formula & space group & system & functional & remark & result \\
\hline
intermetallic Ba$_{3}$YMg$_{4}$ & P4/mmm, No. 123 & neutral Y vacancy (VY), Y-rich & ML-r2SCAN & - & formation energy 1.37 eV \\
MgSc3GeN5 & Pm & (10-2) surface & ML-r2SCAN & - & surface energy σ 1.42 J/m^2 \\
intermetallic TiTaMn & P3m1, No. 156 & - & ML-r2SCAN & - & bulk modulus 167 GPa \\
a-Zn$_{21.1}$Si$_{12.3}$Mg$_{10.5}$O$_{56.1}$ & - & - & ML-r2SCAN with HSE06's shift & a learned potential made the glass; this method failed a lab check & estimated E$_{g}$ (Tauc) 3.73 eV \\
Au(001)–LaScO$_{3}$(010) (orthorhombic perovskite type) interface & - & - & ML-r2SCAN+rVV10 with HSE06 band edges & - & electron Schottky barrier 3.88 eV \\
Hf2RuTe2 & I4/mmm & - & ML-r2SCAN & - & estimated electronic band gap 0.00 eV \\
CuPd(110)–LiTaO$_{3}$(11−20) (lithium niobate type) interface & - & - & ML-r2SCAN+rVV10 & this method failed a lab check & separation work 1.23 J/m^2 \\
stannous sulfide (SnS) & Pnma, No. 62 & Ga substitutional on S (GaS) & ML-r2SCAN+rVV10 with HSE06 band edges & further charges may be stable & transition level ε(+/0) measured from the VBM 0.35 eV \\
amorphous cobalt-boron-phosphorus (72 at.% Co, 8 at.% B and 20 at.% P) & - & - & ML-r2SCAN & a learned potential made the glass & energy of formation from the elements -0.12 eV/atom \\
promethium trichloride (PmCl$_{3}$) & P6$_{3}$/mmc, No. 194 & - & ML-r2SCAN+rVV10 & - & shear modulus μ 16.7 GPa \\
Ge$_{0.1875}$Si$_{0.8125}$/Ge$_{0.21875}$Si$_{0.78125}$ heterostructure, coherently strained to (110)-oriented GaP$_{0.75}$Sb$_{0.25}$ & - & - & ML-HSE06 + spin-orbit coupling & this method failed a lab check & valence band offset of Si$_{0.8125}$Ge$_{0.1875}$ with respect to Si$_{0.78125}$Ge$_{0.21875}$ -0.01 eV \\
Mg$_{13}$Cd$_{2}$Zn$_{3}$Ni$_{3}$Se$_{21}$ & Cm, No. 8 & - & ML-r2SCAN+U & - & shear modulus μ 19.1 GPa \\
intermetallic Y$_{10}$IrAl$_{3}$ & P6$_{3}$/mmc, No. 194 & - & ML-r2SCAN & - & formation energy from the elements -0.38 eV/atom \\
ordered Mg$_{0.75}$Hg$_{0.25}$Se & P-43m, No. 215 & - & ML-r2SCAN+rVV10 & - & shear modulus μ 15.7 GPa \\
amorphous B68Ni32 oxide & - & - & ML-r2SCAN & a learned potential made the glass & static relative permittivity 5.59 \\
BeGaSiBN$_{4}$ & I-4, No. 82 & Se in an interstitial position (Se$_\text{i}$) & an ML model of the study of a defect (r2SCAN, against HSE06's band edges, with one trapped carrier's self-interaction removed) & further charges may be stable & defect formation energy E$_{f}$ (E$_{F}$ at midgap, most favorable chemical potentials) 8.67 eV \\